Surrogate-model predictions

compound & theory & remark & result \\
\hline
orthorhombic perovskite YScO3(100) with a cubic ZrRh3(110) overlayer & ML-estimated r2SCAN+rVV10 & this method failed a lab check: work of separation & separation work 2.17 J/m2 \\
half-Heusler NdPdBi(100) with a cubic LaSe(100) overlayer & ML-estimated r2SCAN+rVV10 & this method failed a lab check: work of separation & separation work 1.17 J/m2 \\
Cu3Au-type VIr3(110) with a cubic Nb3Ge(100) overlayer & ML-estimated r2SCAN+rVV10 & - & separation work 5.87 J/m2 \\
cubic SiC2N4(100) with a tetragonal MoSi2(001) overlayer & ML-estimated r2SCAN+rVV10 & this method failed a lab check: work of separation & separation work 1.27 J/m2 \\
Al-terminated Nb2AlC(0001)–TiAl(101) interface & ML-estimated r2SCAN+rVV10 & this method has passed no lab check, and failed one on pairs that react & ideal work of separation (W_sep) 3.31 J/m2 \\
body-centered cubic Nb(110) with a cubic PrH2(111) overlayer & ML-estimated r2SCAN+rVV10 & - & separation work 2.35 J/m2 \\
Li2O(110)–AgMg(110) interface & ML-estimated r2SCAN+rVV10 & this method failed a lab check: a work of adhesion's change between two substrates & ideal work of separation (W_sep) 1.15 J/m2 \\
hexagonal perovskite Ba5Nb4O15(0001) with a corundum-type Cr2O3(0001) overlayer & ML-estimated r2SCAN+rVV10 & - & separation work 1.47 J/m2 \\
orthorhombic Y3Ge5(011) with a tetragonal SrGa4(101) overlayer & ML-estimated r2SCAN+rVV10 & - & separation work 1.58 J/m2 \\
P-3m1 SrZn2P2(0001) on I4/mcm TlInTe2(100) & ML-estimated r2SCAN+rVV10 & - & separation work 0.44 J/m2 \\
cubic RbF(100) with an orthorhombic Sr2Nb2O7(010) overlayer & ML-estimated r2SCAN+rVV10 & - & separation work 0.58 J/m2 \\
orthorhombic ZnSiN2(010) with an orthorhombic ZnAs(100) overlayer & ML-estimated r2SCAN+rVV10 & - & separation work 1.3 J/m2 \\